Surrogate-model predictions

[ML-r2SCAN] SiC in P63mc, Co migration by the interstitial mechanism, 4H, charge +1: migration energy = 2.24 eV